## ordered BaGa0.5Al0.5Te2 (space group I-42m, tetragonal), (110) slab
ML-r2SCAN+rVV10 results
ionization energy: 3.61 eV

## MgIn6Ni2O12 (space group P63, hexagonal), (10-10) slab
ML-DFT (r2SCAN) results
ionization energy: 5.41 eV

## ReAs4 (space group Cc), (010) surface
ML-DFT (r2SCAN) results
ionization energy: 4.97 eV

## Sb2SiO5 (space group C2/c, monoclinic), (110) slab
ML-r2SCAN+rVV10 results
ionization energy: 6.11 eV